Estimates, from a fitted model

# ML-estimated band gap E_g [eV]; ML-estimated room-temperature thermal conductivity [W/(m K)]
Rb0.15AlTl0.85Se2: 2.06 0.55
Lu0.1Cd1.9BiVO6: 2.75 1.37
MoSe0.61Te1.39: 1.09 11.5
Sn0.1BeGe0.9: 0.77 21.1
Cu0.13Ag0.87I: 2.73 0.234
Cs3Bi0.6Sb1.4Br9: 2.41 0.259
Pb0.5Cu0.5O (Pbcm): 1.34 2.75
SrMg3Cd12In2Se19: 2.07 1.49